Estimated by a model fitted to DFT

At the ML-HSE06 level, the Cu-Be pair (Cu_i–Be_Ga) in beta-Ga2O3 in C2/m (remark: shallow levels aren't counted) shows a charge-state transition level (2+/1+) referenced to the VBM of 0.48 eV.

At the ML-predicted HSE06 level, As on Si's site next to Pd on Si's site in diamond cubic Si in Fd-3m shows a binding energy Eb (EF at the VBM, > 0 is attractive) of 0.05 eV.